Formula & Symmetry & Case & Method & Remark & Result \\
\hline
Lu$_{2}$O$_{2}$(CO$_{3}$) & #63 & B substituting for C, in the growth that favours it most & ML-r2SCAN with HSE06 band edges & further charges may be stable & energy of defect formation with the Fermi level at the gap centre -0.04 eV \\
In$_{x}$Ga$_{1-x}$As (x = 0.4375)/In$_{x}$Al$_{1-x}$As (x = 0.75) on a (001) In$_{0.25}$Ga$_{0.75}$Sb substrate & - & - & ML-HSE06 with spin–orbit coupling & this method failed a lab check & conduction band step from the first layer to the second layer 0.27 eV \\
Ba$_{2}$ZnN$_{2}$ (001) [I4/mmm]/SrZrO$_{3}$ (100) [Pm-3m] interface & - & - & ML-r2SCAN+rVV10 & this method failed a lab check & ideal work of separation 2.68 J m-2 \\
a-(B$_{2}$O$_{3}$)$_{0.525}$(P$_{2}$O$_{5}$)$_{0.169}$(GeO$_{2}$)$_{0.305}$ & - & - & ML-r2SCAN+rVV10 & a learned potential made the glass & formation energy relative to the pure elements -2.30 eV/atom \\
a-(TiO$_{2}$)$_{0.667}$(HfO$_{2}$)$_{0.308}$(La$_{2}$O$_{3}$)$_{0.026}$ & - & - & ML-DFT (r2SCAN) & a learned potential made the glass & static k value 26.2 \\
calcium platinum phosphide Ca$_{3}$Pt$_{2}$P$_{4}$ & #12 & (10-1) facet & ML-DFT (r2SCAN) & - & surface energy γ 0.79 J m-2 \\
Y3As2P5O21 & P21/c & - & ML-r2SCAN+U and HSE06 & - & static ε$_{r}$ 7.4 \\
a-Zr$_{10}$Ta$_{8}$N$_{82}$ (at.%) & - & - & ML-DFT (r2SCAN) & a learned potential made the glass; the modulus is about 15% above a fully relaxed glass's & Young's modulus (Y) 73 GPa \\
amorphous Sb92Al8 oxide & - & - & ML-DFT (r2SCAN) & a learned potential made the glass & estimated gap with tail states 2.38 eV \\
TaN (100)/ML WSe$_{2}$ contact & - & - & ML-r2SCAN+rVV10 with HSE06 band edges & this method failed a lab check & Schottky barrier to the conduction band 0.44 eV \\
a-Ta$_{0.56}$Sr$_{0.44}$O$_{1.141}$N$_{0.466}$ & - & - & ML-r2SCAN+rVV10 & a learned potential made the glass & density ρ 6.75 g/cm³ \\
InB2HIr2 & P-4 & (110) surface & ML-DFT (r2SCAN) & - & work function Φ 4.58 eV \\
K$_{4}$NbSbPo$_{3}$ & #160 & - & ML-r2SCAN+rVV10 & - & E$_{f}$ -0.71 eV/atom \\
Mo5Re & P-31m & - & ML-DFT (r2SCAN) & - & E$_{f}$ 0.02 eV/atom \\
diamond (110)–Nb$_{3}$Os interface & - & - & ML-DFT (r2SCAN) & - & energy per unit interface area 3.66 J m-2 \\
ErSb on AlN(0001) & - & - & ML-r2SCAN with HSE06 band edges & this method failed a lab check; 4f levels left out & Schottky barrier to the conduction band 2.38 eV \\
Mo2B3 & I4/mmm & - & ML-DFT (r2SCAN) & - & compression modulus 323 GPa \\
Ca$_{2}$AsI (0001) [R-3m]/CaIn$_{2}$P$_{2}$ (10-10) [P6$_{3}$/mmc] heterojunction & - & - & ML-r2SCAN+rVV10 with HSE06 band edges & - & valence band step from the substrate to the film -1.65 eV \\
strontium molybdenum oxide Sr$_{3}$MoO$_{6}$ & #148 & interstitial H atom & ML-DD-RSH-CAM & further charges may be stable & charge-state transition level (1-/0) referenced to the VBM 4.94 eV \\
HfIr2 & C2/m & - & ML-DFT (r2SCAN) & - & rigidity modulus 123 GPa \\
a-In$_{19}$Si$_{27}$P$_{31}$Se$_{23}$ (at.%) & - & - & ML-r2SCAN with HSE06's shift & a learned potential made the glass; this method failed a lab check & estimated Tauc bandgap E$_{g}$ 1.34 eV \\
cesium gallium arsenide Cs$_{3}$GaAs$_{2}$ & #14 & (10-1) facet & an ML model of the study of adsorption in HSE06+D4 (starting from r2SCAN's structures) & - & H adsorption energy (HSE06+D4) 0.39 eV \\
strontium nickel palladium oxide Sr$_{3}$NiPdO$_{6}$ & #167 & - & ML-DFT (r2SCAN) & - & estimated electronic band gap 1.94 eV \\
strontium protactinium fluoride SrPaF$_{7}$ & #11 & - & ML-hybrid DFT (HSE06) & - & estimated electronic band gap 6.42 eV \\
Fm-3m ThGe(100) on R-3m Bi2Se3(0001) & - & - & ML-r2SCAN+rVV10 with HSE06 band edges & this method failed a lab check & Schottky barrier to the conduction band -0.78 eV \\
amorphous Hf45Al32Sr23 oxynitride with 46% N & - & - & ML-DFT (r2SCAN) & a learned potential made the glass & static k value 15.6 \\
SrCo$_{2}$(AsO$_{4}$)$_{2}$ & #9 & - & ML-r2SCAN+U+rVV10 & - & rigidity modulus 35.5 GPa \\
Ag (110) [Fm-3m]/Ag$_{2}$BaSnS$_{4}$ (001) [I222] contact, fit 2 & - & - & ML-r2SCAN+rVV10 with HSE06 band edges & this method failed a lab check & Schottky barrier to the conduction band 0.72 eV \\
CdZnTe$_{2}$ (110)–VPt$_{2}$ interface & - & - & ML-DFT (r2SCAN) & - & energy per unit interface area 1.10 J m-2 \\
Bi3ZrSb4 & C222 & (100) surface & ML-r2SCAN+rVV10 & - & work function Φ 4.19 eV \\
intermetallic LaY$_{5}$In$_{3}$ & #193 & - & ML-DFT (r2SCAN) & - & rigidity modulus 32.1 GPa \\
intermetallic Mg$_{5}$Ir$_{2}$ & #15 & pair of Ir_Mg and Mg_Ir antisite defects, charge: 0 & ML-DFT (r2SCAN) & - & close anti-site pair energy 2.11 eV \\